These calculated values have been blurred a little, so none is exact.

For the work of separation of I41/a SrWO4(001) on I4mm BaSrTi2O6(110) [perovskite (100)], approximate r2SCAN+rVV10 yields about 1.27 J/m².
Approximate r2SCAN+rVV10 | Bi(0001) on TiO2(100) (rutile structure) (remark: this method failed a lab check: a work of adhesion's change between two substrates) | work of separation | 0.13 J/m²
The entry for Co(0001) bonded to B-terminated CuAl2-type Mo₂B(001) (remark: this method failed its lab check) records the approximate r2SCAN+rVV10 work of separation as about 4.82 J/m².
The predicted work of separation for Im3̄m V(100)/Pm3̄m TbMg(100), using approximate r2SCAN+rVV10, is about 3.42 J/m².
Approximate r2SCAN+rVV10 work of separation for I4/mcm Ni₂B(110)/P4/nmm InBi(001): about 2.29 J/m².
